Estimates for ideal, clean interfaces

With estimated r2SCAN+rVV10, we obtain for a monoclinic Hf$_2$Te (001)/cubic PdCu$_3$ (100) stack an ideal work of separation of 2.2 J/m².

With estimated r2SCAN+rVV10, we obtain for a hexagonal Hf$_5$Al$_3$N (0001)/SnSe (100) (Pnma) stack (remark: this method failed a lab check: work of separation) an ideal work of separation of 1.9 J/m².

With estimated r2SCAN+rVV10, we obtain for Pm-3m Sc3InN(100) on P213 FeSi(100) (remark: this method failed a lab check: work of separation) an ideal work of separation of 4.3 J/m².

With estimated r2SCAN+rVV10, we obtain for a hexagonal ZrNi$_3$ (10$\bar{1}$0)/orthorhombic TaNi$_3$ (010) stack an ideal work of separation of 4.6 J/m².

With estimated r2SCAN+rVV10, we obtain for a tetragonal Ti$_5$Se$_4$ (100)/tetragonal In (101) stack an ideal work of separation of 0.9 J/m².

With estimated r2SCAN+rVV10, we obtain for Fd-3m LaRh2(100) on P-3m1 Ti2O(01-11) an ideal work of separation of 3.7 J/m².

Calculations on Pm-3n V3Si(110) on P63/mmc Ti2GaN(10-11) with estimated r2SCAN+rVV10 yield an ideal work of separation of 3.6 J/m².

Calculations on a rhombohedral Bi$_2$Te$_3$ (0001)/rhombohedral Sb$_2$Te$_2$Se (0001) stack with estimated r2SCAN+rVV10 yield an ideal work of separation of 0.3 J/m².

Calculations on a tetragonal Pt$_2$Si (101)/tetragonal TeO$_2$ (100) stack with estimated r2SCAN+rVV10 (remark: this method failed a lab check: work of separation) yield an ideal work of separation of 0.6 J/m².

With estimated r2SCAN+rVV10, we obtain for a cubic PtAs$_2$ (100)/cubic CaSe (100) stack an ideal work of separation of 0.6 J/m².

With estimated r2SCAN+rVV10, we obtain for a cubic BaSnO$_3$ (100)/hexagonal YCuO$_2$ (11$\bar{2}$0) stack an ideal work of separation of 1.7 J/m².

Calculations on a hexagonal Zr$_5$Al$_3$C (10$\bar{1}$0)/cubic Co$_2$FeAl (110) stack with estimated r2SCAN+rVV10 yield an ideal work of separation of 3.8 J/m².

Calculations on Pt(111) on Mo2N(001) (anti-anatase structure) with estimated r2SCAN+rVV10 (remark: this method has passed no lab check, and failed one on pairs that react) yield an ideal work of separation of 4 J/m².

Calculations on a trigonal Sc$_2$C (10$\bar{1}$0)/tetragonal GdVO$_4$ (100) stack with estimated r2SCAN+rVV10 (remark: this method failed a lab check: work of separation) yield an ideal work of separation of 2 J/m².

With estimated r2SCAN+rVV10, we obtain for a tetragonal Pd$_4$Se (110)/cubic VRh$_3$ (100) stack an ideal work of separation of 4.6 J/m².

With estimated r2SCAN+rVV10, we obtain for Pm-3n W(110) on R-3m KYS2(10-14) (remark: this method failed a lab check: work of separation) an ideal work of separation of 1.4 J/m².

With estimated r2SCAN+rVV10, we obtain for I4/mmm In(101) on F-43m AlAs(100) (remark: this method failed a lab check: work of separation) an ideal work of separation of 1.1 J/m².

With estimated r2SCAN+rVV10, we obtain for a tetragonal MoO$_2$ (101)/SiO$_2$ (101) (P4$_1$2$_1$2) stack (remark: this method failed a lab check: work of separation) an ideal work of separation of 2.9 J/m².

With estimated r2SCAN+rVV10, we obtain for Fm-3m Rh(110) on C2/c YNbO4(010) (remark: this method failed a lab check: work of separation) an ideal work of separation of 1.1 J/m².

Calculations on Fd-3m ZrMo2(100) on I4/mmm NbGa3(001) with estimated r2SCAN+rVV10 yield an ideal work of separation of 4.3 J/m².

With estimated r2SCAN+rVV10, we obtain for a tetragonal ZrSiS (001)/orthorhombic MoGe$_2$ (100) stack an ideal work of separation of 0.5 J/m².

With estimated r2SCAN+rVV10, we obtain for a triclinic Ca$_2$V$_2$O$_7$ (001)/tetragonal LaOF (100) stack an ideal work of separation of 0.9 J/m².

Calculations on Fddd Ag2SO4(001) on P63mc InN(10-10) with estimated r2SCAN+rVV10 yield an ideal work of separation of 1.3 J/m².

With estimated r2SCAN+rVV10, we obtain for a hexagonal YbSi$_2$ (11$\bar{2}$1)/tetragonal In (101) stack an ideal work of separation of 1.2 J/m².